Formula	Method	Density [g/cm³]
amorphous 41.7Al2O3·56.1SiO2·2.2Ta2O5	an ML model of a learned potential	2.8
amorphous Ga35Sb10Se43S12	an ML model of a learned potential	4.6
amorphous 49.7MgO·25.4SiO2·10.5Al2O3·14.4TiO2	an ML model of a learned potential	2.9
amorphous Ga18Si6Se28S48	an ML model of a learned potential	3.1
amorphous S96Ti4 oxide	an ML model of a learned potential	3.0
amorphous Al60Mg31Ta9 oxide	an ML model of a learned potential	3.6
amorphous Si0.79La0.21O1.332N0.376	an ML model of a learned potential	3.4
amorphous 90.7GeO2·9.3Y2O3	an ML model of a learned potential	3.7
amorphous Ge21Sb15Se64	an ML model of a learned potential	4.4
amorphous Si76Sr17Ta7 oxide	an ML model of a learned potential	3.0
amorphous Ge37As18Se45	an ML model of a learned potential	4.5
amorphous Al0.55Ge0.45O0.899N0.551	an ML model of a learned potential	3.5
amorphous Ge18Si13As29S40	an ML model of a learned potential	3.1
amorphous Al0.46Si0.41Ta0.13O1.523N0.208	an ML model of a learned potential	3.4
amorphous 51.3TiO2·41.7SiO2·7Ta2O5	an ML model of a learned potential	3.7
amorphous As53Ga9S27Te11	an ML model of a learned potential	4.2
amorphous Si52Sr48 oxynitride with 12% N	an ML model of a learned potential	3.6
amorphous Si52Al41Cu7 oxide	an ML model of a learned potential	2.5
amorphous 75SiO2·14.4Y2O3·10.6La2O3	an ML model of a learned potential	3.7
amorphous Sb18Se82	an ML model of a learned potential	4.7
amorphous Sb23Te77	an ML model of a learned potential	6.1
amorphous 73MgO·12.4Al2O3·14.6SiO2	an ML model of a learned potential	2.9
amorphous Ge35As34S31	an ML model of a learned potential	4.0
amorphous Ga23Se47S30	an ML model of a learned potential	3.8
amorphous Ta26Sb16Te29Se29	an ML model of a learned potential	5.7
amorphous Si8Ge6Ga6Te80	an ML model of a learned potential	5.2
amorphous Ge31Si10S59	an ML model of a learned potential	2.7
amorphous As47Te2S51	an ML model of a learned potential	3.3
amorphous Ge0.95Al0.05O1.293N0.454	an ML model of a learned potential	3.7
amorphous Si12Sb11Se77	an ML model of a learned potential	4.1
amorphous 50.9Al2O3·21.6La2O3·27.6SiO2	an ML model of a learned potential	3.8
amorphous 62.1SiO2·24.2Al2O3·13.7SrO	an ML model of a learned potential	2.7